Estimates, from a fitted model

# ML-estimated θ_D [K]; ML-estimated formation enthalpy [eV/at.]; ML-estimated shear modulus [GPa]; ML-estimated volume per atom [Å³]; ML-estimated bulk modulus [GPa]
TiPd2S is 240, -0.81, 39, 15.01, 145
LuMo6C6 is 583, -0.24, 160, 11.41, 291
Na0.86Co0.98Si1.14Ga0.014 is 370, -0.26, 34, 16.89, 52
Cu2TiS4 is 303, -0.81, 26, 17.99, 65
OSiAu is 246, -1.09, 33, 16.68, 67
CaNi3Be7 is 631, -0.26, 72, 10.70, 116
NaAl0.99Ga0.01Si is 376, -0.19, 23, 21.3, 41.7
Pt0.07Re0.93Ti2 is 362, -0.36, 73, 15.85, 187
BaCu2 is 175, -0.06, 14, 24.6, 36.9
BaRhKZr2 is 145, -0.21, 11, 34.4, 23.3
La2Pd5Fe5 is 261, -0.36, 39, 17.21, 110
KC6 is 544, -0.01, 72, 12.02, 94
CaFeCuP2 is 383, -0.74, 59, 15.69, 88
Cu0.5626Au0.0174In0.12Sn0.3 is 257, -0.05, 35, 16.93, 88
Sr8Ga16Si30 is 363, -0.23, 40, 20.8, 71
LaBe2Si2As5 is 365, -0.51, 46, 20.2, 74